Estimates for ideal, clean interfaces

ML-estimated r²SCAN+rVV10 run on YAlO3(010)–Ag(001) interface (remark: this method failed a lab check: a work of adhesion's change between two substrates) finished: interfacial cleavage energy = 1.4 J m-2
ML-estimated r²SCAN+rVV10 run on Ama2 Sr2SnS4(010) on R-3m SrZrN2(10-14) finished: work of separation (WoS) = 0.8 J m-2
ML-estimated r²SCAN+rVV10 run on Hf5Al3N(10-11)/Hf5Ge3(10-11) finished: work of separation (WoS) = 3.8 J m-2
ML-estimated r²SCAN+rVV10 run on Ru2B3(10-10)/Ag(110) finished: work of separation (WoS) = 2.7 J m-2